| Crystal | Space group | Functional | Result |
|---|---|---|---|
| Ca2CdBr6 | Ccce | ML-r²SCAN+rVV10 | cohesive energy 3.47 eV/atom |
| InP/In0.25Al0.375Ga0.375As on GaSb(001) | - | ML-HSE06 with spin–orbit coupling | predicted first layer's gap 0.92 eV |
| B2 Ba1 C2 | I4/mcm | ML-r2SCAN | elastic constant (C13) 25 GPa |
| Au1 La2 Rh3 Sb4 | P-4m2 | ML-r2SCAN | states at the Fermi level 0.433 per eV per atom |
| C6H9NO7S | P-1 | ML-r²SCAN+rVV10 | density 1.75 g/cm³ |
| La4RhSe3 | Cmmm | ML-r²SCAN+rVV10 | reflectance (550 nm) 28.9 % |
| Ge16 La1 Mg1 Y8 | P-4m2 | ML-r2SCAN | daylight through a 10 nm film 26.1 % |
| C2 Ga2 Se1 Ti4 W1 | P-1 | ML-r2SCAN | density 7.10 g/cm³ |
| Na3Ag9Ru4F28 | Fmm2 | ML-r2SCAN | gap slope with pressure -21 meV/GPa |
| YCuAuSi2 | I-4m2 | ML-r2SCAN | daylight through a 10 nm film 27.6 % |
| Ba1 O12 Zn3 Zr4 | Im-3 | ML-r2SCAN | distance to the next valence band 0.000 eV |
| Sr2Ir3Zn4Sn | Imm2 | ML-r2SCAN | daylight through a 10 nm film 24.8 % |